Estimated by a model fitted to DFT

Q: What does ML-r²SCAN+rVV10 give for a FeNi3(110) (Pm-3m)/NbIr(101) (P4/mmm) junction?
A: The work of separation is 4.89 J/m².

Q: What does ML-r²SCAN+rVV10 give for a TbZn(110) (Pm-3m)/CoO(100) (Fm-3m) junction (remark: this method failed a lab check: work of separation)?
A: The work of separation is 1.91 J/m².

Q: What does ML-r²SCAN+rVV10 give for a Mo3B2(100) (P4/mbm)/CoSi(100) (P213) junction?
A: The work of separation is 4.4 J/m².

Task: estimate the ML-r²SCAN+rVV10 result for an Y5Si3(0001) (P63/mcm)/BaMg2Bi2(0001) (P-3m1) junction (remark: this method failed a lab check: work of separation).
Answer: work of separation 2.16 J/m²

Task: estimate the ML-r²SCAN+rVV10 result for a TbHg(110) (Pm-3m)/YF3(010) (Pnma) junction (remark: this method failed a lab check: work of separation).
Answer: work of separation 0.69 J/m²

Task: estimate the ML-r²SCAN+rVV10 result for a ScSi(111) (Cmcm)/TaMoN(001) (P4/nmm) junction.
Answer: work of separation 1.51 J/m²

Q: What does ML-r²SCAN+rVV10 give for C2/m Al2O3(100) on I41/amd BaCu2O2(101)?
A: The work of separation is 0.49 J/m².

Q: What does ML-r²SCAN+rVV10 give for a BiOF(001) (P4/nmm)/HfO2(100) (P42/nmc) junction?
A: The work of separation is 0.86 J/m².

Task: estimate the ML-r²SCAN+rVV10 result for a Nb(111) (Im-3m)/Ti3InN(111) (Pm-3m) junction.
Answer: work of separation 3.58 J/m²

Q: What does ML-r²SCAN+rVV10 give for an ErSb(100) (Fm-3m)/CoGa3(001) (P42/mnm) junction?
A: The work of separation is 1.91 J/m².

Q: What does ML-r²SCAN+rVV10 give for Fm-3m VN(100) on I4/mmm WSi2(001)?
A: The work of separation is 1.97 J/m².

Task: estimate the ML-r²SCAN+rVV10 result for a SrO(100) (Fm-3m)/CaMoO4(101) (I41/a) junction.
Answer: work of separation 0.66 J/m²

Task: estimate the ML-r²SCAN+rVV10 result for a TiO(20-1) (C2/m)/As(0001) (R-3m) junction.
Answer: work of separation 1.41 J/m²